Values estimated by a neural network for known or invented materials.

When a SrHf<sub>0.25</sub>Ti<sub>0.75</sub>O<sub>3</sub>/BiScO<sub>3</sub> heterostructure, coherently strained to (001)-oriented Ba<sub>0.5</sub>Pb<sub>0.5</sub>TiO<sub>3</sub> is calculated with an ML model of a dielectric-dependent hybrid + SOC (remark: this method failed a lab check), the hole barrier from the first layer into the second is -0.87 eV.